Surrogate-model predictions

Calculations on P63/mmc AuSn(0001) on P212121 KAs(010) with surrogate r²SCAN+rVV10 (remark: this method failed a lab check: work of separation) yield a work of separation of 0.78 J/m².

With surrogate r²SCAN+rVV10, we obtain for Pm-3m ZrIr3(100) on P6/mmm VB2(10-11) a work of separation of 4.7 J/m².

Calculations on a film of VH2(110) on ZnGeAs2(101) with surrogate r²SCAN+rVV10 (remark: this method failed a lab check: work of separation) yield a work of separation of 1.16 J/m².

With surrogate r²SCAN+rVV10, we obtain for a film of FeNi(100) on MgSc2S4(110) (remark: this method failed a lab check: work of separation) a work of separation of 1.49 J/m².

With surrogate r²SCAN+rVV10, we obtain for a film of MoN(10-10) on ilmenite-type CaSnO3(01-12) (remark: this method failed a lab check: work of separation) a work of separation of 2.49 J/m².

Calculations on a film of Ti8C5(01-15) on Ta2Se(001) with surrogate r²SCAN+rVV10 yield a work of separation of 1.14 J/m².

Calculations on R-3m RbLaO2(0001) on I41/amd YVO4(100) with surrogate r²SCAN+rVV10 yield a work of separation of 0.53 J/m².

With surrogate r²SCAN+rVV10, we obtain for a film of Ti2AlC(0001) on K2Te(111) (remark: this method failed a lab check: work of separation) a work of separation of 0.93 J/m².